Surrogate-model predictions for real and hypothetical materials (not calculations).

Within ML-DFT-r2SCAN, the (111) facet of ordered K₀.₅Li₀.₅CdPO₄ (space group P1, No. 1) is found to have an ionization potential of 6.00 eV.
Within ML-DFT-r2SCAN, the (001) surface of CsAl2OF5 (space group I-4m2) is found to have an ionization potential of 5.09 eV.
Within ML-r2SCAN+rVV10, the (110) facet of LiSn₂Cl₃(ClH)₃ (space group Pmn2₁, No. 31) is found to have an ionization potential of 6.83 eV.
Within ML-DFT-r2SCAN, the (001) facet of Na₂LiBO₃ (space group C2, No. 5) is found to have an ionization potential of 3.73 eV.
Within ML-r2SCAN+U, the (130) facet of ScPO₄ (space group Cmcm, No. 63) is found to have an ionization potential of 7.64 eV.
The (110) facet of AgScTe₂ (space group I-42d, No. 122) was studied in ML-r2SCAN+rVV10, where its ionization potential equals 5.78 eV.
The (001) facet of CaHf₄ZnC₄N₁₂ (space group P2₁2₁2₁, No. 19) was studied in ML-DFT-r2SCAN, where its ionization potential equals 5.77 eV.
Within ML-r2SCAN+rVV10, the (01-15) facet of CsMg(BF₄)₃ (space group R-3c, No. 167) is found to have an ionization potential of 9.44 eV.
Within ML-r2SCAN+U, the (010) surface of Rh3VO6 (space group Pna21) is found to have an ionization potential of 5.58 eV.
The (10-1) facet of GeW₂O₅ (space group C2/c, No. 15) was studied in ML-r2SCAN+U, where its ionization potential equals 5.07 eV.
Within ML-r2SCAN+D4, the (210) surface of SrCaSbF (space group P-421m) is found to have an ionization potential of 3.54 eV.
The (11-20) surface of ZnBe3Se4 (space group R3m) was studied in ML-DFT-r2SCAN, where its ionization potential equals 6.00 eV.
Within ML-r2SCAN+rVV10, the (3-1-22) surface of Na6AgSc14P7S14 (space group P-3) is found to have an ionization potential of 4.55 eV.
The (010) facet of CaBe₂O₃ (space group Cc, No. 9) was studied in ML-DFT-r2SCAN, where its ionization potential equals 5.27 eV.
The (023) facet of BaV₂O₅ (space group Cmcm, No. 63) was studied in ML-DFT-r2SCAN, where its ionization potential equals 3.94 eV.
Within ML-DFT-r2SCAN, the (010) facet of NiSnO₃ (space group C2/c, No. 15) is found to have an ionization potential of 5.95 eV.
Within ML-r2SCAN+rVV10, the (130) facet of SrInPS (space group Pmn2₁, No. 31) is found to have an ionization potential of 4.45 eV.
Within ML-DFT-r2SCAN, the (100) facet of LaCuS₂ (space group P2₁/c, No. 14) is found to have an ionization potential of 5.17 eV.
Within ML-DFT-r2SCAN, the (11-22) surface of Bi2SnO6 (space group P312) is found to have an ionization potential of 6.29 eV.
The (010) facet of C₁₆H₁₂CoO₆ (space group P2₁/c, No. 14) was studied in ML-DFT-r2SCAN, where its ionization potential equals 4.50 eV.
Within ML-r2SCAN+rVV10, the (110) facet of Sr₂TeO₅ (space group Cmcm, No. 63) is found to have an ionization potential of 5.32 eV.
The (013) facet of Na₂BiScTe₄ (space group P2/m, No. 10) was studied in ML-r2SCAN+rVV10, where its ionization potential equals 5.00 eV.
The (01-12) surface of Sr2Al5GaAs6 (space group R-3c) was studied in ML-r2SCAN+rVV10, where its ionization potential equals 3.94 eV.
Within ML-r2SCAN+rVV10, the (10-1) facet of Sn₅F₁₂ (space group P2₁/c, No. 14) is found to have an ionization potential of 6.79 eV.
Within ML-r2SCAN+U+rVV10, the (001) facet of Li₂VWS₃O₃ (space group P2/m, No. 10) is found to have an ionization potential of 6.09 eV.
The (30-1) facet of SnTa₂O₆ (space group C2, No. 5) was studied in ML-DFT-r2SCAN, where its ionization potential equals 6.29 eV.
Within ML-r2SCAN+rVV10, the (210) facet of Cd₄GeSe₅ (space group Pnma, No. 62) is found to have an ionization potential of 5.54 eV.
The (001) facet of Sr₄SbNTe (space group Cmcm, No. 63) was studied in ML-r2SCAN+rVV10, where its ionization potential equals 3.03 eV.
Within ML-DFT-r2SCAN, the (032) facet of CsScO₂ (space group P-1, No. 2) is found to have an ionization potential of 3.66 eV.
The (0001) facet of Na₂Ba₂O₃ (space group R-3m, No. 166) was studied in ML-DFT-r2SCAN, where its ionization potential equals 2.49 eV.
Within ML-r2SCAN+rVV10, the (10-11) facet of NaInS₂ (space group R-3m, No. 166) is found to have an ionization potential of 5.33 eV.
The (100) facet of CsNp(SO₄)₂ (space group P2₁/c, No. 14) was studied in ML-DFT-r2SCAN, where its ionization potential equals 3.95 eV.